{"formula": "orthorhombic Sn3GeO8", "sg": "Immm", "case": "Va(O), growth conditions giving the lowest defect formation energy", "xc": "ML-r2SCAN with HSE06 band edges", "remark": "further charges may be stable", "defect formation energy with E_F halfway between the VBM and CBM [eV]": -0.3}
{"formula": "monoclinic Sr2ZnAsP", "sg": "P21/m", "case": "Va(As), growth conditions giving the lowest defect formation energy", "xc": "ML-r2SCAN with HSE06 band edges", "remark": "further charges may be stable", "defect formation energy with E_F halfway between the VBM and CBM [eV]": 1.6}